Machine-learning estimates, not calculations

{"compound": "tetragonal SrTiO3", "system": "first-neighbour pair formed by Mo occupying one Ti site and the Zr-on-Sr substitution", "method": "estimated HSE06", "binding energy for Mo_Ti(0) + Zr_Sr(+2) → Mo_Ti–Zr_Sr(+2) [eV]": 0.05}
{"compound": "α-Al2O3", "system": "complex of sodium on the aluminum site and a Zr_Al substitution", "method": "ML-HSE06", "association energy for Na_Al(-2) + Zr_Al(0) → Na_Al–Zr_Al(-2) [eV]": 0.29}
{"compound": "InGaZnO4", "space_group": "P2/m", "system": "Re on Zn's site next to interstitial O, an ordered alloy", "method": "ML-predicted HSE06", "stabilization energy of the pair in Re_Zn(+2) + O_i(-2) → Re_Zn–O_i(0) [eV]": 2.21}
{"compound": "wurtzite ZnO", "system": "N on O's site next to Y on Zn's site", "method": "estimated HSE06", "fixed-charge binding energy (q = +4) [eV]": -1.36}
{"compound": "periclase (MgO)", "system": "extra, interstitial H atom paired with a Li interstitial", "method": "surrogate HSE06", "binding energy (positive if they attract) (between neutral defects) [eV]": 3.26}
{"compound": "rhombohedral LaAlO3", "system": "vacant La site as a nearest neighbour of the Se_O substitutional defect", "method": "ML-predicted HSE06", "binding energy (positive if they attract) (Se_O(0) + v_La(-3) → Se_O–v_La(-3)) [eV]": 0.78}
{"compound": "diamond-cubic Ge", "system": "substitutional Na on the Ge site and Si substituting for Ge side by side", "method": "ML-predicted HSE06", "binding energy with the Fermi level at the conduction band's bottom [eV]": -0.09}
{"compound": "cubic GaAs", "system": "Be_Ga-Sc_Ga complex", "method": "surrogate HSE06", "defect-pair binding energy for Be_Ga(-1) + Sc_Ga(0) → Be_Ga–Sc_Ga(-1) [eV]": 0.03}
{"compound": "monoclinic ZrO2", "system": "nearest-neighbor pair of W at a Zr site and N replacing an O atom", "method": "estimated HSE06", "binding energy when E_F lies at the conduction band's bottom [eV]": -0.08}
{"compound": "bixbyite Y2O3", "system": "Sb in place of one Y atom paired with an extra, interstitial Cu atom", "method": "ML-predicted HSE06", "pair binding energy at total charge +1 [eV]": 0.59}
{"compound": "4H-SiC", "space_group": "P63mc", "system": "Al_Si-Pd_C pair", "method": "ML-predicted HSE06", "stabilization energy of the pair in Al_Si(0) + Pd_C(+2) → Al_Si–Pd_C(+2) [eV]": 1.73}
{"compound": "HfZrO4", "space_group": "Pc", "system": "nearest-neighbor pair of tungsten at a hafnium site and lutetium substituting for hafnium, an ordered alloy", "method": "ML-predicted HSE06", "reaction energy gain for Lu_Hf(-1) + W_Hf(-1) → Lu_Hf–W_Hf(-2) [eV]": -0.11}
{"compound": "hexagonal La2O3", "system": "nearest-neighbor pair of an extra, interstitial La atom and the O vacancy", "method": "ML-HSE06", "binding energy (attraction positive) for v_O(-1) + La_i(-1) → v_O–La_i(-2) [eV]": 1.44}
{"compound": "cubic In2O3", "system": "S_O-Li_i complex", "method": "ML-estimated HSE06", "binding energy (positive if they attract) (Fermi level at the host's own trapped hole's level) [eV]": -1.64}
{"compound": "BN", "space_group": "F-43m, cubic", "system": "interstitial vanadium complexed with Lu replacing B", "method": "ML-predicted HSE06", "Eb (isolated defects minus complex) for n-type limit, EF = Ec [eV]": 1.49}
{"compound": "SiGe, ordered as zinc blende (the real alloy is random)", "system": "As substituting for Si next to a C atom at an interstitial site", "method": "estimated HSE06", "binding energy of the complex formed via As_Si(+1) + C_i(0) → As_Si–C_i(+1) [eV]": 0.24}